Machine-learning estimates, not calculations

compound  functional  remark  work of separation [J/m^2]
C15 ScNi<sub>2</sub> (111) on a tetragonal AlInAs<sub>2</sub> (100) [zincblende (110)] substrate  estimated r2SCAN+rVV10  this method failed a lab check: work of separation  2.3
I4/m Nb4N5(001) on Pm-3m LaPb3(100)  estimated r2SCAN+rVV10  -  2
Fm-3m TiC(100) on F-43m ErNiSb(110)  estimated r2SCAN+rVV10  this method failed a lab check: work of separation  2
oP<sub>10</sub>-CrB<sub>4</sub> (101) on a Heusler Co<sub>2</sub>MnGe (110) substrate  estimated r2SCAN+rVV10  -  3.8
Mg(0001) on CaWO4(001) (scheelite structure)  estimated r2SCAN+rVV10  this method failed a lab check: a work of adhesion's change between two substrates  0.5
cubic ScSe (100) on a scheelite-type CaZnF<sub>4</sub> (101) substrate  estimated r2SCAN+rVV10  this method failed a lab check: work of separation  1.1
hexagonal TaB<sub>2</sub> (10-11) on a trigonal Ag<sub>2</sub>F (10-10) substrate  estimated r2SCAN+rVV10  -  1.9
Ni(001) on Mo-ended SrMoO3(001) (cubic perovskite structure)  estimated r2SCAN+rVV10  this method has passed no lab check, and failed one on pairs that react  2.8
hexagonal MnSb (10-10) on a B20 PdGa (100) substrate  estimated r2SCAN+rVV10  -  1.5
cubic Mo<sub>3</sub>Ga (110) on a bcc Na (100) substrate  estimated r2SCAN+rVV10  -  1.6
PuBr3-type DyCl<sub>3</sub> (010) on a rhombohedral Cs<sub>2</sub>O (0001) substrate  estimated r2SCAN+rVV10  -  0.5
B2 TiRe (110) on a hexagonal LaGa<sub>2</sub> (0001) substrate  estimated r2SCAN+rVV10  -  3.7
orthorhombic LaRh (010) on a wurtz-stannite Cu<sub>2</sub>CdSiS<sub>4</sub> (010) substrate  estimated r2SCAN+rVV10  this method failed a lab check: work of separation  1.3
cubic Ir (111) on a hexagonal Hf<sub>5</sub>Si<sub>3</sub> (0001) substrate  estimated r2SCAN+rVV10  -  4.9
orthorhombic Ru<sub>2</sub>Si (001) on an orthorhombic SrNbO<sub>3</sub> (101) substrate  estimated r2SCAN+rVV10  -  2.7
tetragonal Ir<sub>3</sub>Si (101) on a C15 ZrW<sub>2</sub> (110) substrate  estimated r2SCAN+rVV10  -  5.7
D03 LaMg<sub>3</sub> (100) on a cubic TiIr<sub>3</sub> (100) substrate  estimated r2SCAN+rVV10  -  3.8
B2 TiRe (100) on a monoclinic Ni<sub>3</sub>Sn<sub>4</sub> (001) substrate  estimated r2SCAN+rVV10  -  3.5
orthorhombic Ru<sub>2</sub>Si (010) on a cubic C (100) substrate  estimated r2SCAN+rVV10  this method failed a lab check: work of separation  4.4
Pm-3m ZrIr3(111) on Fddd TiSi2(010)  estimated r2SCAN+rVV10  -  4.5
chalcopyrite ZnSnSb<sub>2</sub> (100) on a tetragonal CdZnTe<sub>2</sub> (001) [zincblende (100)] substrate  estimated r2SCAN+rVV10  -  0.5
orthorhombic Sr<sub>3</sub>As<sub>4</sub> (110) on a loellingite FeAs<sub>2</sub> (101) substrate  estimated r2SCAN+rVV10  -  1.1
Pm-3m SrMg(110) on Pm-3m Ti3AlC(110)  estimated r2SCAN+rVV10  -  2.2
rock-salt ErAs (100) on a CsCl-type HoHg (100) substrate  estimated r2SCAN+rVV10  -  2
Fm-3m MgS(100) on P4/nmm BiOF(001)  estimated r2SCAN+rVV10  -  1.3
Pm-3m VRh3(110) on R-3m NaLuS2(10-14)  estimated r2SCAN+rVV10  this method failed a lab check: work of separation  2
cubic SrPd<sub>2</sub> (100) on a rhombohedral CaGa<sub>2</sub>As<sub>2</sub> (10-14) substrate  estimated r2SCAN+rVV10  this method failed a lab check: work of separation  1.6
orthorhombic LaInO<sub>3</sub> (001) on an orthorhombic Sb<sub>2</sub>Se<sub>3</sub> (100) substrate  estimated r2SCAN+rVV10  -  0.6
Rh (001) on top of YVO<sub>4</sub> (110) (zircon structure)  estimated r2SCAN+rVV10  this method failed a lab check: a work of adhesion's change between two substrates  1.3
hexagonal YB<sub>2</sub> (10-11) on a cubic LaPd<sub>3</sub> (111) substrate  estimated r2SCAN+rVV10  -  2.4
I4/mcm Fe2B(211) on Pm-3m MgAg(110)  estimated r2SCAN+rVV10  -  2.5
tetragonal Hf<sub>5</sub>Te<sub>4</sub> (110) on an antifluorite Rh<sub>2</sub>P (100) substrate  estimated r2SCAN+rVV10  -  2.8